Estimates for ideal, clean interfaces

Compound; Functional; Remark; Work of separation [J m-2]
TiIr3(111) [Pm-3m] on a MgAg(100) [Pm-3m] substrate; ML-r2SCAN+rVV10; -; 3.1
Fm-3m Al(100) on P63/mmc ScTe(10-10); ML-r2SCAN+rVV10; -; 0.6
NbN(100) [Fm-3m] on a ZnIn2Te4(100) [I-4] substrate; ML-r2SCAN+rVV10; this method failed a lab check: work of separation; 0.8
Mg(0001) bonded to Re-terminated ReB2(0001) (rhenium diboride structure); ML-r2SCAN+rVV10; this method has passed no lab check, and failed one on pairs that react; 2.8
Ni3C(10-14) [R-3c] on an Ir3Si(101) [I4/mcm] substrate; ML-r2SCAN+rVV10; -; 4.3
Fe(110) [Im-3m] on a ZrSiS(001) [P4/nmm] substrate; ML-r2SCAN+rVV10; -; 1.9
F-43m AlP(100) on P63/mmc MoSe2(0001); ML-r2SCAN+rVV10; -; 0.3
Cd(10-10) [P63/mmc] on an Ir(111) [Fm-3m] substrate; ML-r2SCAN+rVV10; -; 3
P4/nmm SrTiN2(001) on Fm-3m NaCl(100); ML-r2SCAN+rVV10; -; 0.9
ScSb(100) [Fm-3m] on a SrZn2P2(10-11) [P-3m1] substrate; ML-r2SCAN+rVV10; this method failed a lab check: work of separation; 0.8
TlInTe2(110) [I4/mcm] on a CdSiAs2(110) [I-42d] substrate; ML-r2SCAN+rVV10; -; 0.9
YB12(110) [Fm-3m] on a PrPt2(110) [Fd-3m] substrate; ML-r2SCAN+rVV10; -; 4
C(0001) [P63/mmc] on a WSi2(001) [I4/mmm] substrate; ML-r2SCAN+rVV10; -; 0.5
Immm Ti3B4(001) on P42/m PdS(101); ML-r2SCAN+rVV10; this method failed a lab check: work of separation; 3.3
Co(0001) bonded to SrF2(111) (fluorite structure); ML-r2SCAN+rVV10; this method failed a lab check: a work of adhesion's change between two substrates; 0.5
LuIr2(111) [Fd-3m] on a ThNiSn(110) [F-43m] substrate; ML-r2SCAN+rVV10; this method failed a lab check: work of separation; 3.5